Machine-learning estimates, not calculations

| Crystal | Functional | Remark | Work of separation [J/m²] |
|---|---|---|---|
| interface between Cr(110) and Si-ended 312 MAX-type Ti$_{3}$SiC$_{2}$(0001) | surrogate r²SCAN+rVV10 | this method has passed no lab check, and failed one on pairs that react | 4.47 |
| Pm-3m BaSnO3(100) on Fm-3m LiCl(100) | surrogate r²SCAN+rVV10 | - | 0.71 |
| film of Zr$_{2}$Ni(110) on ZrNi$_{3}$(0001) | surrogate r²SCAN+rVV10 | - | 4.6 |
| film of Ba$_{2}$Nb$_{5}$O$_{9}$(001) on body-centered cubic W(110) | surrogate r²SCAN+rVV10 | - | 2 |
| interface between W(110) and ruthenium diboride-type OsB$_{2}$(210) | surrogate r²SCAN+rVV10 | this method has passed no lab check, and failed one on pairs that react | 4.72 |
| Pm-3m ScPt3(111) on P6/mmm ThNi2(0001) | surrogate r²SCAN+rVV10 | - | 3.85 |
| film of NiSi$_{2}$(110) on YPtSb(110) | surrogate r²SCAN+rVV10 | this method failed a lab check: work of separation | 1.91 |
| interface between Sb(0001) and HfO$_{2}$(110) (polar orthorhombic hafnia type) | surrogate r²SCAN+rVV10 | this method failed a lab check: a work of adhesion's change between two substrates | 0.58 |
| film of Sb$_{2}$Te(0001) on Mn$_{3}$Ga(001) | surrogate r²SCAN+rVV10 | - | 1.69 |
| film of VB$_{2}$(10$\bar{1}$2) on Au(111) | surrogate r²SCAN+rVV10 | - | 2.9 |
| Na(110) on TiO2-ended BaTiO3(001) (cubic perovskite structure) | surrogate r²SCAN+rVV10 | this method failed a lab check: a work of adhesion's change between two substrates | 1.54 |
| P63/mmc Ti3AlC2(0001) on Fm-3m ZrB12(111) | surrogate r²SCAN+rVV10 | - | 8.31 |
| film of Ti$_{3}$InN(111) on Ba$_{2}$TiSi$_{2}$O$_{8}$(110) | surrogate r²SCAN+rVV10 | this method failed a lab check: work of separation | 1.91 |
| film of AlTi$_{4}$N$_{3}$(0001) on ScPdSb(100) | surrogate r²SCAN+rVV10 | this method failed a lab check: work of separation | 2.8 |
| Pnnm CrB4(101) on P63mc PbI2(0001) | surrogate r²SCAN+rVV10 | this method failed a lab check: work of separation | 0.43 |
| I4/mmm MoSi2(110) on R-3m Sb(0001) | surrogate r²SCAN+rVV10 | - | 1.71 |
| film of Ni(111) on Co$_{2}$MnAl(111) | surrogate r²SCAN+rVV10 | - | 4.54 |
| film of YF$_{3}$(010) on RbDyO$_{2}$(10$\bar{1}$4) | surrogate r²SCAN+rVV10 | - | 0.67 |
| film of VIr$_{3}$(100) on Ba$_{2}$CaWO$_{6}$(001) | surrogate r²SCAN+rVV10 | this method failed a lab check: work of separation | 1.76 |
| film of hexagonal La(0001) on BaAg$_{5}$(10$\bar{1}$0) | surrogate r²SCAN+rVV10 | - | 2.12 |
| P6/mmm NbB2(10-11) on Fm-3m Na2Se(111) | surrogate r²SCAN+rVV10 | this method failed a lab check: work of separation | 0.66 |
| film of Hf$_{2}$Ge(101) on Mg(0001) | surrogate r²SCAN+rVV10 | - | 1.79 |
| interface between W(110) and MnP-type PtSi(210) | surrogate r²SCAN+rVV10 | this method has passed no lab check, and failed one on pairs that react | 3.78 |
| film of Cu(111) on TlBiS$_{2}$(10$\bar{1}$4) | surrogate r²SCAN+rVV10 | this method failed a lab check: work of separation | 1.41 |